A fitted model's guesses for known or invented materials (not first-principles results)

- BaZn$_2$N$_2$ (#140), $\mathrm{La_{Ba}}$ defect: ML-r2SCAN with HSE06 band edges (remark: further charges may be stable) transition level above valence band (+1/0) 1.43 eV
- ThFe3Al2 (P6/mmm), (0001) surface: ML-r2SCAN work function 4.05 eV
- CaZn$_3$CrPt$_3$Rh$_8$ (#8): ML-r2SCAN plasma frequency 2.98 eV
- Pt2Be (I4/mcm), (312) surface: ML-PBEsol work function 5.27 eV
- YSi(010) (Cmcm) on ThCl$_4$(100) (I4$_1$/amd): ML-r2SCAN+rVV10 (remark: this method failed a lab check) work of separation 0.68 J/m²
- YCu$_2$Ga$_3$ (#191): ML-r2SCAN plasma frequency 5.25 eV
- scandium vanadate (#141), $\mathrm{H_{i}}$ defect: ML-r2SCAN with HSE06 band edges (remark: further charges may be stable) transition level above valence band (+1/0) 3.27 eV
- HfTi15S32 (R-3m), Nb on Hf's site: ML-HSE06 (remark: further charges may be stable) transition level above valence band (+1/0) 0.63 eV